Output of a DFT surrogate for real and hypothetical materials (not calculations):

When VTa on amorphous ZrO2 is calculated with ML-r2SCAN (remark: a learned potential made the glass), the unrelaxed work of separation is 3.93 J/m².

When a Zr_Tb center in monoclinic Tb3ONSe2 (space group C2/m) (at the defect's most favorable μ limit) is calculated with ML-r2SCAN with HSE06 band edges (remark: further charges may be stable), the formation energy with Fermi level in mid gap is -0.08 eV.

When non-crystalline Ta36Cu34Si30 (at.%) is calculated with ML-r2SCAN (remark: a learned potential made the glass; the modulus is about 15% above a fully relaxed glass's), the Young's modulus is 162 GPa.

When orthorhombic NH4NaBeF4 (space group Pna21) is calculated with ML-r2SCAN (remark: without LO-TO splitting), the highest zone-center phonon frequency is 3611 cm⁻¹.

We ran ML-r2SCAN+rVV10 on Sr3BiN (100) (Pm-3m) on a CdS (110) (F-43m) substrate (remark: this method failed a lab check) and found that its work of separation is 1.26 J/m².

When Fm-3m SrO(100) on Fm-3m Cu(100) is calculated with ML-r2SCAN+rVV10 (remark: this method failed a lab check), the work of separation is 1.02 J/m².

When Ba2LaNi2Pt7 (space group C2/m) is calculated with ML-r2SCAN, the shear modulus is 48.3 GPa.

When a dilute Hf solute in tetragonal scandium (space group I41/amd) is calculated with ML-r2SCAN, the heat of solution from its element is 0.38 eV.

We ran ML-r2SCAN+rVV10 on AlAs (110) (F-43m) on a Bi2OS2 (001) (P4/nmm) substrate (remark: this method failed a lab check) and found that its work of separation is 0.59 J/m².

When Pmc21 AlGaN2(010) [wurtzite (10-10)] on Fm-3m CaO(100) is calculated with ML-r2SCAN+rVV10 (remark: this method failed a lab check), the work of separation is 1.05 J/m².

When the (211) face of tetragonal MoTiGd2O8 (space group I-4) is calculated with ML-r2SCAN, the ionization potential is 6.81 eV.

When P4/mmm TiAlN2(110) [rock salt (100)] on Fm-3m Mg2Ge(111) is calculated with ML-r2SCAN+rVV10 with HSE06 band edges (remark: this method failed a lab check), the electron barrier is -0.01 eV.

We ran ML-r2SCAN on hexagonal PtRhGe (space group P63/mmc) and found that its plasma frequency is 4.55 eV.

When FeP2 (010) (Pnnm) on a Ba3P4 (110) (Fdd2) substrate is calculated with ML-r2SCAN+rVV10 (remark: this method failed a lab check), the work of separation is 1.08 J/m².

We ran ML-r2SCAN+rVV10 on a Zn (0001)/Si-terminated CoSi (111) stack (remark: this method failed a lab check) and found that its work of separation is 2.10 J/m².

We ran ML-r2SCAN+rVV10 on Pm-3m HoTl(111) on Cmcm BaPd(010) (remark: this method failed a lab check) and found that its work of separation is 1.34 J/m².

We ran ML-r2SCAN on La2NiCr8 (space group P4/mmm) and found that its bulk modulus is 68 GPa.

We ran ML-r2SCAN+rVV10 on glassy Ge18Te19Se51S12 (at.%) (remark: a learned potential made the glass) and found that its Young's modulus is 14.8 GPa.

We ran ML-HSE06+SOC on the interface of In0.25Ga0.75As0.3125Sb0.6875 with AlAs0.1875P0.0625Sb0.75 (substrate: Zn0.125Cd0.875Se(001)) (remark: this method failed a lab check) and found that its electron barrier from the first layer into the second is 0.58 eV.

We ran ML-r2SCAN+rVV10 with HSE06 band edges on Fm-3m ThN(111) on Pbca ZnAs(001) (remark: this method failed a lab check) and found that its electron barrier is 0.69 eV.

When glassy Zn0.74Si0.22Zr0.04O0.58N0.45 is calculated with ML-r2SCAN+rVV10 (remark: a learned potential made the glass), the density is 4.77 g/cm³.

We ran ML-r2SCAN on the (102) face of tetragonal SnRu4Ta2P (space group I41/amd) and found that its adsorption energy of H by r2SCAN is -0.86 eV.

We ran ML-r2SCAN on the (100) face of cubic PtMg3Ba (space group Pm-3m) and found that its surface energy is 0.72 J/m².

We ran ML-r2SCAN with HSE06's shift on glassy TiO2–SrO (92 mol% TiO2, 8 mol% SrO) (remark: a learned potential made the glass; this method failed a lab check) and found that its predicted Tauc gap is 4.05 eV.